Bi$_2$GdO$_4$Cl (space group P4/mmm, No. 123); ML-DFT-r2SCAN (remark: without LO-TO splitting); highest optical phonon frequency at Γ 534 cm-1
ZnMgTeSe (space group Cc, No. 9); ML-r2SCAN+rVV10 (remark: without LO-TO splitting); highest optical phonon frequency at Γ 279 cm-1
GaAl2P3 (space group Cc); ML-DFT-r2SCAN (remark: without LO-TO splitting); highest optical phonon frequency at Γ 448 cm-1
La8Ni3CoO16 (space group C2/m); ML-DFT-r2SCAN (remark: without LO-TO splitting); highest optical phonon frequency at Γ 646 cm-1
Ni$_{10}$Rb$_4$Cs$_6$O$_{15}$ (space group I4$_1$/amd, No. 141); ML-r2SCAN+rVV10 (remark: without LO-TO splitting); highest optical phonon frequency at Γ 780 cm-1
VSF$_3$ (space group P2$_1$2$_1$2$_1$, No. 19); ML-DFT-r2SCAN (remark: without LO-TO splitting); highest optical phonon frequency at Γ 722 cm-1
RbH$_2$AsO$_4$ (space group Fdd2, No. 43); ML-DFT-r2SCAN (remark: without LO-TO splitting); highest optical phonon frequency at Γ 2706 cm-1
WCaBa$_2$O$_6$ (space group C2/m, No. 12); ML-DFT-r2SCAN (remark: without LO-TO splitting); highest optical phonon frequency at Γ 827 cm-1